Rough figures, taken from calculations and perturbed at random.

Here the unrelaxed work of separation W_sep for the Y(101̄0)/1L MoS₂ junction is given by approximate r2SCAN+rVV10 as about 2.92 J/m².
With exchange and correlation described by approximate r2SCAN meta-GGA, the unrelaxed work of separation for Zr₃Ga/a-SiO₂ (remark: a learned potential made the glass) is about 2.4 J/m².
With the approximate r2SCAN+rVV10 functional, the unrelaxed work of separation W_sep for the PtTe/1L arsenene junction works out to 0.1 J/m².
In approximate r2SCAN meta-GGA, the unrelaxed work of separation associated with largely disordered CaW/a-HfO₂, with 2 interfacial O atoms per nm² (remark: a learned potential made the glass) is 3.31 J/m².
The approximate r2SCAN meta-GGA unrelaxed work of separation for crystalline Hf₃Nb/a-Al₂O₃, with 4.5 interfacial O atoms per nm² (remark: a learned potential made the glass) is 2.77 J/m².
Going by approximate r2SCAN meta-GGA, the unrelaxed work of separation for largely disordered Sr on amorphous Al2O3 with 4.5 O/nm² between them (remark: a learned potential made the glass) should be 2.5 J/m².
Turning to PtW/a-SiO₂ (remark: a learned potential made the glass), the approximate r2SCAN meta-GGA unrelaxed work of separation amounts to about 0.36 J/m².
The approximate r2SCAN+rVV10 data give the unrelaxed work of separation W_sep for the Ag(110)/1L arsenene junction as about 1.0 J/m².
What does approximate r2SCAN meta-GGA give for the unrelaxed work of separation of ReZr/a-SiO₂ (remark: a learned potential made the glass)? 3.16 J/m².
Checked the approximate r2SCAN meta-GGA unrelaxed work of separation for crystalline WAlN₂/a-HfO₂ (remark: a learned potential made the glass) and got 2.62 J/m².
Going by approximate r2SCAN+rVV10, the unrelaxed work of separation W_sep for the Sb(0001)/1L HfS₂ junction should be 0.05 J/m².
System: Ni3Hf on amorphous HfO2 (remark: a learned potential made the glass); functional: approximate r2SCAN meta-GGA; unrelaxed work of separation: about 2.88 J/m².
